Approximate values: calculated results with some random noise added.

Estimated segregation energy from the bulk for Sn_Si in the film at the a-Ti0.33Si0.67/Si interface (sample 3, site 1, neighbors: 4 Si) (approximate HSE06 + SOC): about -0.50 eV.
For sample 22 of the contact of amorphous Ti0.50(Si,Ge)0.50 on Si0.5Ge0.5 with Ge replaced by As at plane 5, site 3 (2 Ge and 2 Si neighbours), the segregation energy from the bulk expected from approximate r2SCAN (VASP, relaxed) is -0.22 eV.
The approximate r2SCAN (VASP, relaxed, force limit: 0.01) result for the segregation energy from the bulk of the boron dopant replacing silicon at film site 11, next to 7 Ti and 2 Si atoms, in sample 8 of an amorphous Ti0.50Si0.50 contact to silicon is -0.7 eV.
The approximate HSE06 (VASP, unrelaxed) functional places the segregation energy from the bulk for P substituting for Si in plane 5 (site 4, 4 Si neighbors) at the a-Ti0.50Si0.50/Si interface, sample 14 at about -0.09 eV.
When substitutional As on Si site 1 (3 Ge and 1 Si neighbors) in layer 1 of the a-Ti0.50(Si,Ge)0.50/Si0.5Ge0.5 interface (sample 15) is treated with approximate r2SCAN (Ansatz, unrelaxed), the segregation energy from the bulk is about -1.0 eV.
If you need the segregation energy from the bulk for As for Ge in the film (site 7, with 8 Ti and 1 Si as neighbours) at a contact of amorphous Ti0.62(Si,Ge)0.38 on Si0.5Ge0.5, sample 1, approximate r2SCAN (Ansatz, unrelaxed) gives -1.0 eV.
In the approximate HSE06 + SOC description of the B impurity occupying Si site 3 in atomic plane 1 of an amorphous Ti0.50(Si,Ge)0.50 contact to Si0.5Ge0.5 (sample 16, neighbouring atoms: 2 Ti, 1 Ge and 2 Si), the segregation energy from the bulk is about -0.30 eV.
Property: segregation energy from the bulk; system: the Ge-site P impurity in the a-Ti0.50(Si,Ge)0.50 contact layer on Si0.5Ge0.5 (sample 10, site 11, coordination shell: 6 Ti, 2 Si); approximate HSE06 (VASP, unrelaxed, k points: 2) value: -1.48 eV.
Approximate HSE06 (VASP, unrelaxed, k points: 2) predicts the segregation energy from the bulk for B for Si in plane 1 (site 3, with 4 Ti and 2 Si as neighbours) at a contact of amorphous Ti0.50Si0.50 on Si, sample 7 to be about -0.67 eV.
Approximate HSE06 (VASP, unrelaxed) | P replacing Si in atomic layer 3 of the interface between amorphous Ti0.50(Si,Ge)0.50 and Si0.5Ge0.5 (site 1, coordinated to 1 Ge and 3 Si, wide sample 10) | segregation energy from the bulk | about -0.76 eV
